Machine-learning estimates, not calculations

When interstitial Cu with a single H interstitial as its nearest neighbour in monoclinic HfO2 is calculated with surrogate HSE06, the binding energy in the neutral charge state is 3.17 eV.